Estimates for ideal, clean interfaces

cubic TiC(100) on tetragonal Hf2Ge(211) was studied in surrogate r2SCAN+rVV10, where its interfacial work of separation equals 2.94 J m-2.

monoclinic CuAl(10-1) on orthorhombic Sr2Si(010) was studied in surrogate r2SCAN+rVV10 (remark: this method failed a lab check: work of separation), where its interfacial work of separation equals 2.15 J m-2.

Im-3m Ir3Ge7(100) on P4/mmm FeNi(001) was studied in surrogate r2SCAN+rVV10, where its interfacial work of separation equals 3.18 J m-2.

C15 ZrW2(110) on rutile RuO2(100) was studied in surrogate r2SCAN+rVV10, where its interfacial work of separation equals 6.1 J m-2.

Within surrogate r2SCAN+rVV10, fcc Pb(100) on trigonal PtSe2(0001) is found to have an interfacial work of separation of 0.58 J m-2.

hexagonal Ti2GaC(0001) on rhombohedral Bi2Se3(0001) was studied in surrogate r2SCAN+rVV10 (remark: this method failed a lab check: work of separation), where its interfacial work of separation equals 3.15 J m-2.

Within surrogate r2SCAN+rVV10, tetragonal Ta2Se(001) on cubic PtAl(100) is found to have an interfacial work of separation of 0.9 J m-2.

Within surrogate r2SCAN+rVV10, tetragonal Zr3Si(110) on C15 ZrW2(110) is found to have an interfacial work of separation of 4.97 J m-2.

hexagonal Tb(0001) on hcp Er(0001) was studied in surrogate r2SCAN+rVV10, where its interfacial work of separation equals 2.41 J m-2.

Within surrogate r2SCAN+rVV10, orthorhombic Nb5B6(010) on monoclinic TaAs2(20-1) is found to have an interfacial work of separation of 3.68 J m-2.

Within surrogate r2SCAN+rVV10, Fd-3m LaNi2(100) on Fm-3m Au(111) is found to have an interfacial work of separation of 2.83 J m-2.

tetragonal Cu2ZnGeSe4(101) on cubic NaCl(100) was studied in surrogate r2SCAN+rVV10, where its interfacial work of separation equals 0.21 J m-2.

Within surrogate r2SCAN+rVV10, Al2SiO5(001) (andalusite structure) covered by Hf(0001) (remark: this method failed a lab check: a work of adhesion's change between two substrates) is found to have an interfacial work of separation of 2.04 J m-2.

Within surrogate r2SCAN+rVV10, I4/mmm Bi2O2Se(101) on P63/mmc SrCuAs(0001) is found to have an interfacial work of separation of 1.35 J m-2.

hexagonal GaN(10-10) on rhombohedral MgPdF6(01-12) was studied in surrogate r2SCAN+rVV10, where its interfacial work of separation equals 1.16 J m-2.

hexagonal Hf(10-10) on orthorhombic Ru4Si3(001) was studied in surrogate r2SCAN+rVV10, where its interfacial work of separation equals 4.66 J m-2.

Within surrogate r2SCAN+rVV10, α-CdP2(100) on SiC(110) [F-43m] is found to have an interfacial work of separation of 1.29 J m-2.

Cmcm TiSi2(010) on Fm-3m RbF(100) was studied in surrogate r2SCAN+rVV10 (remark: this method failed a lab check: work of separation), where its interfacial work of separation equals 0.53 J m-2.

Within surrogate r2SCAN+rVV10, hexagonal WC(10-10) on hexagonal WB2(10-12) is found to have an interfacial work of separation of 4.19 J m-2.

Within surrogate r2SCAN+rVV10, hexagonal NbSe2(0001) on cubic AuZn(110) is found to have an interfacial work of separation of 0.93 J m-2.

Within surrogate r2SCAN+rVV10, bcc Cr(100) on cubic Ge(111) (remark: this method failed a lab check: work of separation) is found to have an interfacial work of separation of 2.4 J m-2.

tetragonal Nb21S8(100) on orthorhombic SrSn(010) was studied in surrogate r2SCAN+rVV10, where its interfacial work of separation equals 1.29 J m-2.

Within surrogate r2SCAN+rVV10, cubic Y2Ti2O7(110) on orthorhombic Y3TaO7(100) is found to have an interfacial work of separation of 2.48 J m-2.

TiO2(001) (brookite structure) covered by Al3Sc(111) was studied in surrogate r2SCAN+rVV10 (remark: this method failed a lab check: a work of adhesion's change between two substrates), where its interfacial work of separation equals 1.58 J m-2.